{"compound": "Mg3Al2Ru intermetallic", "space_group": "P-3m1", "system": "(10-10) face", "method": "ML-DFT-r2SCAN", "work function φ [eV]": 3.50}
{"compound": "P6/mmm ZrB2(10-11) on Cmcm TlI(010)", "method": "ML-r²SCAN+rVV10 with HSE06 band edges", "remark": "this method failed a lab check", "Φ_Bn [eV]": 0.53}
{"compound": "HfRu/germanium(001)", "method": "ML-r²SCAN with HSE06 band edges", "remark": "this method failed a lab check", "Φ_Bn [eV]": 0.47}
{"compound": "TbVO4 (terbium vanadate)", "space_group": "I4_1/amd", "system": "(100) face", "method": "an ML model of the study of adsorption in HSE06+D4 (starting from r²SCAN's structures)", "ΔE_O* (HSE06+D4) [eV]": 3.67}
{"compound": "zirconium silicon selenide/single-layer zirconium disulfide", "method": "ML-r²SCAN+rVV10", "work per unit area to rigidly separate the interface [J m⁻²]": 0.26}
{"compound": "PtAgIn2 intermetallic", "space_group": "P4/mmm", "method": "ML-DFT-r2SCAN", "estimated E_g [eV]": 0.00}
{"compound": "RuPtAl2", "space_group": "Fm-3m", "system": "(210) surface", "method": "ML-DFT-r2SCAN", "work function φ [eV]": 4.57}
{"compound": "BaIr2GaAl intermetallic", "space_group": "P4/nmm", "method": "ML-DFT-r2SCAN", "bulk resistivity at room temperature [uOhm cm]": 34.4}
{"compound": "Ge4Se9", "space_group": "Pca2_1", "system": "substitutional P impurity at the Se site, in the growth that favours it most", "method": "ML-r²SCAN+rVV10 with HSE06 band edges", "remark": "further charges may be stable", "formation energy for E_F in the middle of the band gap [eV]": 1.51}
{"compound": "SrHo4O8", "space_group": "R-3m", "method": "ML-PBEsol+U", "static dielectric constant κ": 13.9}
{"compound": "C (carbon)", "space_group": "P6_3/mmc", "system": "dilute limit of Sn doping", "method": "ML-r²SCAN+rVV10", "heat of solution ΔH_sol from the pure element [eV]": 7.28}
{"compound": "Ti8AuZn2 intermetallic", "space_group": "C2/m", "method": "ML-DFT-r2SCAN", "estimated E_g [eV]": 0.00}
{"compound": "amorphous Hf59B41 oxynitride with 38% N", "method": "ML-DFT-r2SCAN", "remark": "a learned potential made the glass", "static dielectric constant": 15.9}
{"compound": "NiNb2S8·4H2O", "space_group": "P-1", "method": "ML-r²SCAN+U+rVV10", "m_h* [m_e]": 4.2}
{"compound": "crystalline NbZrC2 electrode on alumina", "method": "ML-DFT-r2SCAN", "remark": "a learned potential made the glass", "unrelaxed W_ad [J m⁻²]": 1.32}
{"compound": "Co-B-Ti amorphous alloy (15 at.% B and 9 at.% Ti, balance Co)", "method": "ML-DFT-r2SCAN", "remark": "a learned potential made the glass", "mass per unit volume [g cm⁻³]": 8.04}